Surrogate-model predictions

We ran ML-estimated r²SCAN+rVV10 on PrB₆ (111) [Pm3̄m] deposited on BaAg₂ (011) [Imma] and found that its work of separation per unit area is 1.06 J/m².
When I4/mcm CoSn2(110) on Fd-3m Si(100) is calculated with ML-estimated r²SCAN+rVV10 (remark: this method failed a lab check: work of separation), the work of separation per unit area is 2.25 J/m².
We ran ML-estimated r²SCAN+rVV10 on the interface between V (110) and N-terminated TaN (112̄1) (ε-TaN type) (remark: this method has passed no lab check, and failed one on pairs that react) and found that its interface separation energy is 4.8 J/m².
When VB (010) [Cmcm] deposited on IrO₂ (100) [P4₂/mnm] is calculated with ML-estimated r²SCAN+rVV10, the work of separation per unit area is 5.35 J/m².
We ran ML-estimated r²SCAN+rVV10 on Pd₂₀Te₇ (112̄0) [R3̄] deposited on KBr (110) [Fm3̄m] (remark: this method failed a lab check: work of separation) and found that its work of separation per unit area is 0.44 J/m².
We ran ML-estimated r²SCAN+rVV10 on SiO₂ (011̄1) [P3₂21] deposited on RbSmO₂ (0001) [R3̄m] and found that its work of separation per unit area is 0.81 J/m².
When Fe₂B (101) [I4/mcm] deposited on HgCdO₂ (100) [C2/m] is calculated with ML-estimated r²SCAN+rVV10 (remark: this method failed a lab check: work of separation), the work of separation per unit area is 1.89 J/m².
We ran ML-estimated r²SCAN+rVV10 on Cu₃Ge (100) [Pmmn] deposited on BiO₂ (100) [C2/c] (remark: this method failed a lab check: work of separation) and found that its work of separation per unit area is 0.72 J/m².
We ran ML-estimated r²SCAN+rVV10 on Co₂B (211) [I4/mcm] deposited on In (001) [I4/mmm] and found that its work of separation per unit area is 2.33 J/m².
We ran ML-estimated r²SCAN+rVV10 on InTe (100) [Fm3̄m] deposited on DyH₂ (110) [Fm3̄m] and found that its work of separation per unit area is 1.18 J/m².
We ran ML-estimated r²SCAN+rVV10 on B (011̄2) [R3̄m] deposited on Sr₂Si (100) [Pnma] and found that its work of separation per unit area is 2.26 J/m².
When Cr (100) [Im3̄m] deposited on PdCoO₂ (011̄5) [R3̄m] is calculated with ML-estimated r²SCAN+rVV10, the work of separation per unit area is 4.03 J/m².
We ran ML-estimated r²SCAN+rVV10 on the interface between CoAl (110) and wolframite-type InTaO₄ (1̄11) (remark: this method failed a lab check: a work of adhesion's change between two substrates) and found that its interface separation energy is 1.46 J/m².
We ran ML-estimated r²SCAN+rVV10 on TaTe₂ (201̄) [C2/m] deposited on Ti₂AlC (0001) [P6₃/mmc] and found that its work of separation per unit area is 2.27 J/m².
When Ga₂O₃ (100) [C2/m] deposited on MgBe₂N₂ (101̄1) [P3̄m1] is calculated with ML-estimated r²SCAN+rVV10, the work of separation per unit area is 1.59 J/m².
When CrO₂ (101) [P4₂/mnm] deposited on MgO (100) [Fm3̄m] is calculated with ML-estimated r²SCAN+rVV10 (remark: this method failed a lab check: work of separation), the work of separation per unit area is 1.06 J/m².
We ran ML-estimated r²SCAN+rVV10 on Mo₂N (001) [I4₁/amd] deposited on Gd₂BiO₂ (001) [I4/mmm] and found that its work of separation per unit area is 2.67 J/m².
When CuMnAs (001) [P4/nmm] deposited on InP (100) [F4̄3m] is calculated with ML-estimated r²SCAN+rVV10 (remark: this method failed a lab check: work of separation), the work of separation per unit area is 2.26 J/m².
We ran ML-estimated r²SCAN+rVV10 on P-3m1 PtSe2(0001) on P-4m2 HgCdTe2(001) [zincblende (100)] (remark: this method failed a lab check: work of separation) and found that its work of separation per unit area is 0.29 J/m².
When TiAl₃ (001) [I4/mmm] deposited on Nb₃Te (111) [Pm3̄n] is calculated with ML-estimated r²SCAN+rVV10, the work of separation per unit area is 3.33 J/m².
We ran ML-estimated r²SCAN+rVV10 on Ni₃P (110) [I4̄] deposited on MgAu (100) [Pm3̄m] and found that its work of separation per unit area is 2.46 J/m².
When V₅Si₃ (110) [I4/mcm] deposited on V₃Si (110) [Pm3̄n] is calculated with ML-estimated r²SCAN+rVV10, the work of separation per unit area is 5.74 J/m².
When Co (101̄0) [P6₃/mmc] deposited on PbTiO₃ (100) [P4mm] is calculated with ML-estimated r²SCAN+rVV10 (remark: this method failed a lab check: work of separation), the work of separation per unit area is 1.78 J/m².
We ran ML-estimated r²SCAN+rVV10 on I4/mmm Hf3Te2(001) on Pm-3m PrMg(100) and found that its work of separation per unit area is 1.1 J/m².